ML-r2SCAN meta-GGA predicts that CdZnS2 [Cm, #8] (temperature: 300 K) has a lattice thermal conductivity without isotope scattering of 9.8 W/m·K.

ML-r²SCAN+rVV10 predicts that amorphous C56Si22H22 at 2.308 g/cm³ (remark: a learned potential made the glass) has a formation energy E_f of 0.30 eV/atom.

ML-r2SCAN meta-GGA gives Zr15GeO32 [I-42m, #121] a rigidity modulus of 50 GPa.

ML-r2SCAN meta-GGA predicts that BaV2Cr [Immm, #71] has a rigidity modulus of 18.2 GPa.

ML-r²SCAN+rVV10 predicts that Pb7ZrSn8Te16 [C2/m, #12] has a ΔEf of -0.39 eV/atom.

ML-r2SCAN meta-GGA gives MnAl2As3 [I4mm, #107] a plasma energy ħω_p of 3.44 eV.

ML-r²SCAN with hybrid band edges predicts that a-Al0.6Ca0.4O1.3 on a 4H-SiC substrate (remark: a learned potential made the glass; this method failed a lab check) has a conduction band offset (CBO, Al0.6Ca0.4O1.3 relative to 4H-SiC) of 0.65 eV.

ML-r²SCAN+rVV10 predicts that non-crystalline 75.4Ga2O3–24.6MgO (mol%) (remark: a learned potential made the glass) has a formation energy E_f of -2.12 eV/atom.